Estimates, from a fitted model

# ML-estimated electron effective mass [m₀]; ML-estimated Debye temperature θ_D [K]
silver monohydride: 0.496 233
AgIn5O8 (silver indium oxide): 0.228 367
LiAuCl4: 2.26 149
BrErS: 0.76 187
Ba6Cr2Nd2O23Sn4: 5.8 380
Cd1.25Ca0.2In1.1Sn0.45O4: 0.221 376
SbBr: 0.273 134
Al0.83Ga0.17N (aluminum gallium nitride): 0.340 855
LiErSe2 (lithium erbium selenide): 0.485 248
magnesium germanium diarsenide: 0.096 296
CsYS2O6: 2.42 270
Ca4SiSb4: 0.411 249
Cs2P2SeO9: 0.89 235
AsI: 0.330 133
CdAs2O4: 0.94 255
ordered Al0.5Ga0.5Sb: 0.102 282
SbTeCl [P3m1]: 0.245 164
Cd1.45InFe0.1Sn0.45O4: 0.215 371
BaZn11As8 (barium zinc arsenide): 0.207 271
In0.9Sn0.1Te: 0.186 166
Sr0.96La0.04SnO3 (strontium lanthanum tin oxide): 0.377 501
TmNiGaO4 (thulium nickel gallium oxide): 0.438 466
Ca3GaAs3 (calcium gallium arsenide): 0.369 304
Si3SO9: 0.60 493
AgSe: 0.287 152
ScInZnO4 (scandium indium zinc oxide): 0.332 488
Na3BiS3 (sodium bismuth sulfide): 0.85 229
Al3Tl3GaAsO9: 0.61 290
K2GeTeO6: 0.53 409
KZn4As3 (potassium zinc arsenide): 0.265 232
ScTeCl: 0.93 222